ML estimates for real and hypothetical materials (not simulated directly).

At the ML-r2SCAN+rVV10 level, GaAsO4 (01-12) (P3121) with a LiBr (100) (Fm-3m) overlayer shows an interface dipole of -1.18 eV. At the ML-r2SCAN+rVV10 level, Fm-3m ZrN(100) on Pmc21 AlInN2(100) [wurtzite (11-20)] shows an interface dipole of -1.84 eV.